Calculated results with some random noise added

We ran approximate HSE on Mg on Ga's site next to S on O's site in β-Ga2O3 [C2/m] and found that its E_b for neutral pair from neutral constituents (positive if bound) is 1.09 eV.
We ran approximate HSE on the Nb-vacancy pair (Nb_Hf–Va_O) in monoclinic HfO2 and found that its (2+/+) level relative to the valence band maximum is 3.85 eV.